# Surrogate-model predictions (not calculations)

[ML-r2SCAN with HSE06 band edges] Ca2Ge (space group Pnma), N on Ge's site (remark: further charges may be stable): transition level ε(+/0) measured from the VBM = 0.43 eV
[ML-r2SCAN, quasi-harmonic to first order] tetragonal Al8Fe4Y (space group No. 139): r2SCAN-calculated average linear thermal expansivity at T = 300 K = 10.9 10⁻⁶/K